Surrogate-model predictions

1. cassiterite (tin dioxide), Nb substitutional on Sn next to a Sn-on-O antisite (NbSn–SnO): ML-HSE06 (remark: shallow levels aren't counted) transition level above valence band (+2/+1) 1.69 eV
2. diamond (carbon), Ge substitutional next to a K interstitial (Ge<sub>C</sub>–K<sub>i</sub>): ML-HSE06 binding energy (positive if they attract) (Ge_C(0) + K_i(+1) → Ge_C–K_i(+1)) -0.18 eV
3. zinc blende indium phosphide (F-43m, No. 216), P-site vacancy next to a Mn interstitial (V<sub>P</sub>–Mn<sub>i</sub>): surrogate HSE06 binding energy (positive if they attract) (Fermi level at the conduction band's bottom) 1.24 eV
4. 4H-silicon carbide (P6<sub>3</sub>mc, No. 186), Ga substitutional on C next to a Ge substitutional on Si (GaC–GeSi): ML-predicted HSE06 (remark: shallow levels aren't counted) transition level above valence band (+1/0) 0.63 eV
5. monoclinic zirconia, Fe substitutional on Zr next to the O self-interstitial (Fe<sub>Zr</sub>–O<sub>i</sub>): ML-estimated HSE06 binding energy (positive if they attract) (Fe_Zr(-1) + O_i(-2) → Fe_Zr–O_i(-3)) -0.13 eV
6. o-hafnium oxide (Pca2<sub>1</sub>, No. 29), Na substitutional on Hf next to the O self-interstitial (Na<sub>Hf</sub>–O<sub>i</sub>): ML-predicted HSE06 binding energy (positive if they attract) (Na_Hf(-1) + O_i(+2) → Na_Hf–O_i(+1)) 2 eV
7. HZO (Pc, No. 7), S substitutional on O next to an Y substitutional on Zr (SO–YZr), ordered alloy phase: estimated HSE06 (remark: shallow levels aren't counted) transition level above valence band (+7/+5) 0.72 eV
8. 2H-molybdenum disulfide (P6<sub>3</sub>/mmc, No. 194), Mo-site vacancy next to a Ni interstitial (V<sub>Mo</sub>–Ni<sub>i</sub>): ML-estimated HSE06 (remark: shallow levels aren't counted) transition level above valence band (-2/-3) 1.41 eV
9. diamond cubic Si (Fd-3m), Se on Si's site next to interstitial Cr: surrogate HSE06 binding energy (positive if they attract) (between neutral defects) 0.98 eV
10. corundum alumina, vacancy-assisted diffusion of substitutional Ta on Al sites, q = -1: estimated HSE06 migration barrier 2.77 eV
11. zinc blende ZnS, Sb<sub>i</sub> diffusion, q = -1: ML-estimated HSE06 migration barrier 0.77 eV
12. beta-silicon nitride (P6<sub>3</sub>/m, No. 176), B substitutional on Si next to a Nb substitutional on Si (BSi–NbSi): surrogate HSE06 (remark: shallow levels aren't counted) transition level above valence band (-1/-2) 4.73 eV
13. C-type yttrium oxide, W substitutional on Y next to an O-site vacancy (WY–VO): surrogate HSE06 (remark: shallow levels aren't counted) transition level above valence band (0/-1) 4.77 eV
14. zinc blende gallium arsenide (F-43m, No. 216), Ga-on-As antisite next to an Y substitutional on Ga (GaAs–YGa): surrogate HSE06 (remark: shallow levels aren't counted) transition level below conduction band (-1/-2) 0.45 eV
15. 2H-tungsten disulfide (P6<sub>3</sub>/mmc, No. 194), Se substitutional on S next to a N interstitial (Se<sub>S</sub>–N<sub>i</sub>): ML-predicted HSE06 binding energy (positive if they attract) (Se_S(0) + N_i(+1) → Se_S–N_i(+1)) 0 eV
16. 2H-WSe2 (P63/mmc), Al on W's site next to Sr on W's site: ML-predicted HSE06 binding energy (positive if they attract) (Al_W(0) + Sr_W(+1) → Al_W–Sr_W(+1)) 1.51 eV